Surrogate-model predictions for materials that may not exist (not calculations):

We ran ML-HSE06+D3 on orthorhombic LuCuS₂ [Cmcm, No. 63] and found that its predicted bandgap is 2.17 eV. When monoclinic LaAl₃O₆ [C2/c, No. 15] is calculated with ML-DD-RSH-CAM with spin-orbit coupling, the predicted bandgap is 7.75 eV. When Mn3C6N8S3 [P21/m] is calculated with ML-HSE06 hybrid DFT, the predicted bandgap is 2.47 eV. When hexagonal LiSnN [P6₃mc, No. 186] is calculated with ML-HSE06 hybrid DFT, the predicted bandgap is 2.07 eV. We ran ML-HSE06 hybrid DFT on orthorhombic BaCa₂RuO₅ [Immm, No. 71] and found that its predicted bandgap is 0.33 eV. We ran ML-HSE06 hybrid DFT on monoclinic BaMgAl₂Sn₂N₆ [Cm, No. 8] and found that its predicted bandgap is 2.66 eV. We ran ML-HSE06 hybrid DFT on orthorhombic Sr₄Gd₂Fe₆O₁₅ [Cmcm, No. 63] and found that its predicted bandgap is 1.18 eV. We ran ML-HSE06 hybrid DFT on orthorhombic Fr₂TlV₂Ag₃F₁₄ [P2₁2₁2, No. 18] and found that its predicted bandgap is 3.40 eV. When K3Gd(AsO4)2 [P-3m1] is calculated with ML-HSE06 hybrid DFT, the predicted bandgap is 5.94 eV. When rhombohedral K₂Sc₅Mo₉S₁₇ [R3̄c, No. 167] is calculated with ML-HSE06 hybrid DFT, the predicted bandgap is 0.06 eV. When monoclinic Sr₈Co₄SbAs₃S₂₄ [P2₁, No. 4] is calculated with ML-HSE06 hybrid DFT, the predicted bandgap is 2.18 eV. We ran ML-GW (G₀W₀@HSE06) on rhombohedral K₃S₂F [R3̄c, No. 167] and found that its predicted bandgap is 4.89 eV. We ran ML-HSE06 hybrid DFT on orthorhombic RbK₂AlAs₂ [Ibam, No. 72] and found that its predicted bandgap is 1.47 eV. We ran ML-DD-r2SCANH with spin-orbit coupling on orthorhombic SrGa₂Al₂O₇ [Cmcm, No. 63] and found that its predicted bandgap is 7.37 eV. When monoclinic Ca₃UN₄ [P2/c, No. 13] is calculated with ML-HSE06 hybrid DFT, the predicted bandgap is 2.72 eV. We ran ML-HSE06 hybrid DFT on cubic BeMoO₄ [P4̄3m, No. 215] and found that its predicted bandgap is 5.62 eV. When hexagonal Gd₃FeGaO₇ [P6₃, No. 173] is calculated with ML-HSE06 hybrid DFT, the predicted bandgap is 2.89 eV. When rhombohedral Th₅MgAs₂Se₂ [R3̄m, No. 166] is calculated with ML-HSE06 hybrid DFT, the predicted bandgap is 0.00 eV. When orthorhombic Sr₂Ga₂O₅ [Pbam, No. 55] is calculated with ML-HSE06 hybrid DFT, the predicted bandgap is 3.57 eV. We ran ML-DD-r2SCANH with spin-orbit coupling on monoclinic KCuSi₁₀O₂₁ [P2/c, No. 13] and found that its predicted bandgap is 6.24 eV. When Cr3Fe7O13I [F-43c] is calculated with ML-HSE06 hybrid DFT, the predicted bandgap is 1.61 eV. When ScAg2IrY2SnBiSb [Imm2] is calculated with ML-HSE06 hybrid DFT, the predicted bandgap is 0.38 eV. When monoclinic KAlO₂(SeO₄)·3H₂O [P2₁, No. 4] is calculated with ML-HSE06 hybrid DFT, the predicted bandgap is 6.30 eV. When triclinic Cu₄In₃AlSe₈ [P1, No. 1] is calculated with ML-HSE06 hybrid DFT, the predicted bandgap is 1.11 eV.